Predictions of a model fitted to DFT for known or invented materials.

We ran ML-r²SCAN+rVV10 on two-layer GeF4 (remark: this method failed a lab check) and found that its ideal work of separation is 0.318 J m⁻².
When two-layer TaTcSe4 is calculated with ML-r²SCAN+rVV10 (remark: this method failed a lab check), the ideal work of separation is 0.349 J m⁻².
We ran ML-r²SCAN+rVV10 on bilayer MnCl2O4 (remark: this method failed a lab check) and found that its ideal work of separation is 0.292 J m⁻².
When bilayer LuCl3 is calculated with ML-r²SCAN+rVV10 (remark: this method failed a lab check), the ideal work of separation is 0.169 J m⁻².
We ran ML-r²SCAN+rVV10 on two-layer HgSbSe3 (remark: this method failed a lab check) and found that its ideal work of separation is 0.366 J m⁻².
We ran ML-r²SCAN+rVV10 on bilayer VNi2Se2 (remark: this method failed a lab check) and found that its ideal work of separation is 0.390 J m⁻².
We ran ML-r²SCAN+rVV10 on two-layer LuAgP2Se6 (remark: this method failed a lab check) and found that its ideal work of separation is 0.256 J m⁻².
When two-layer Zn2In2S5 is calculated with ML-r²SCAN+rVV10 (remark: this method failed a lab check), the ideal work of separation is 0.521 J m⁻².
When two-layer CaAs2O4 is calculated with ML-r²SCAN+rVV10 (remark: this method failed a lab check), the ideal work of separation is 0.290 J m⁻².
When two-layer Hf3VTe6 is calculated with ML-r²SCAN+rVV10 (remark: this method failed a lab check), the ideal work of separation is 0.347 J m⁻².
We ran ML-r²SCAN+rVV10 on bilayer TaPd2Te2 (remark: this method failed a lab check) and found that its ideal work of separation is 0.374 J m⁻².
We ran ML-r²SCAN+rVV10 on two-layer CoC2N2S2 (remark: this method failed a lab check) and found that its ideal work of separation is 0.219 J m⁻².
We ran ML-r²SCAN+rVV10 on two-layer Ta2MoS6 (remark: this method failed a lab check) and found that its ideal work of separation is 0.368 J m⁻².
We ran ML-r²SCAN+rVV10 on bilayer Ti2AsSe2 (remark: this method failed a lab check) and found that its ideal work of separation is 0.373 J m⁻².
We ran ML-r²SCAN+rVV10 on two-layer AlGeGa (remark: this method failed a lab check) and found that its ideal work of separation is 0.349 J m⁻².
When bilayer Ca(OH)2 is calculated with ML-r²SCAN+rVV10 (remark: this method failed a lab check), the ideal work of separation is 0.461 J m⁻².
When bilayer PtTe is calculated with ML-r²SCAN+rVV10 (remark: this method failed a lab check), the ideal work of separation is 0.712 J m⁻².
We ran ML-r²SCAN+rVV10 on two-layer GeSe2 (remark: this method failed a lab check) and found that its ideal work of separation is 0.262 J m⁻².
We ran ML-r²SCAN+rVV10 on two-layer GaSnTe3 (remark: this method failed a lab check) and found that its ideal work of separation is 0.286 J m⁻².
When two-layer Nb3Cl8 is calculated with ML-r²SCAN+rVV10 (remark: this method failed a lab check), the ideal work of separation is 0.232 J m⁻².
We ran ML-r²SCAN+rVV10 on two-layer GaCl3 (remark: this method failed a lab check) and found that its ideal work of separation is 0.163 J m⁻².
We ran ML-r²SCAN+rVV10 on two-layer InBr3 (remark: this method failed a lab check) and found that its ideal work of separation is 0.176 J m⁻².
We ran ML-r²SCAN+rVV10 on two-layer NbO2Cl (remark: this method failed a lab check) and found that its ideal work of separation is 0.257 J m⁻².
We ran ML-r²SCAN+rVV10 on bilayer YAgP2Se6 (remark: this method failed a lab check) and found that its ideal work of separation is 0.249 J m⁻².